Task: estimate the ML-r²SCAN+rVV10 result for C₂O₅Po in No. 1.
Answer: heat of formation -1.16 eV/atom